These notes report only estimates from a machine-learned model of what the named methods would give, not calculations or measurements. Some random noise has been added.

If you need the E_bind (positive if bound) for neutral pair from neutral constituents for Cr_{Ge}-V_{Si} in zinc blende Si0.5Ge0.5 (an ordered alloy), ML-HSE06 gives about 2.1 eV.
The ML-HSE06 result for the binding energy (neutral defects, positive if bound) of As on Ge's site next to Cl on Ge's site in diamond-cubic Ge (Fd-3m) is about 0.93 eV.
Applied to the Ag_i defect at the Si (111) face beneath a layer of MgPd (remark: an idealized interface), ML-r2SCAN gives the best-site segregation energy as -1.55 eV.
Our ML-r2SCAN estimate of the dopant segregation energy for one Bi atom in place of a host Si atom at the interface that Si (110) forms with ScRh3 (relaxed from COD 2310176) (remark: an idealized interface) is -1.6 eV.
Here the separation energy per unit area (after relaxation, impurity kept on the side that minimizes the energy) for the Bi (0001)/Sc-terminated ScB2 (0001) interface after the addition of N at a dose of 9.9e14 cm^-2 (remark: this method has passed no lab check, and failed one on pairs that react) is given by ML-r2SCAN+rVV10 as 0.9 J m-2.
According to ML-r2SCAN, the interfacial dopant segregation energy for a-Sc0.6La0.4O1.5 on Si (001) with Ge on a host lattice site at the interface (remark: an idealized interface; a learned potential made the glass) equals about -0.26 eV.
The predicted interface segregation energy for a single Te atom replacing Si at the a-Sc0.9Hf0.1O1.55/Si (001) interface (remark: an idealized interface; a learned potential made the glass), using ML-r2SCAN, is about -0.66 eV.
This section concerns the interface between Bi (0001) and Al-terminated V2AlC (0001) containing S at a dose of 1.1e15 cm^-2 (remark: this method has passed no lab check, and failed one on pairs that react), whose relaxed work of separation in ML-r2SCAN+rVV10 is 0.57 J m-2.
The ML-HSE06 functional places the complex binding energy (neutral pair from neutral constituents, > 0 is attractive) for a Ta–C defect pair (Ta_i–C_i) in bixbyite In2O3 (Ia-3) at about 1.8 eV.
Here the impurity-modified work of separation for a layer of Be (0001) on a substrate of YB2 (10-11) with Ti at a coverage of 0.56 ML sandwiched between them (remark: this method has passed no lab check, and failed one on pairs that react) is given by ML-r2SCAN+rVV10 as about 3.7 J m-2.
Based on ML-HSE06, the pair binding energy (energy cost of separating the pair) for neutral pair from neutral constituents for F on Ge's site next to interstitial Fe in zinc-blende SiGe (F-43m, an ordered alloy) is estimated at about 2.6 eV.
If ML-r2SCAN is used for an interstitial vanadium atom at the SiGe (110) face beneath a layer of La (fcc) (remark: an idealized interface), the resulting bulk-to-interface segregation energy is -1.9 eV.
Applied to the Mo (110)/ZrN (110) interface with 0.17 ML of C (remark: this method has passed no lab check, and failed one on pairs that react), ML-r2SCAN+rVV10 gives the work of adhesion (energy per area to part the interface into relaxed surfaces, leaving the impurity where the energy is lower) as about 3.39 J m-2.
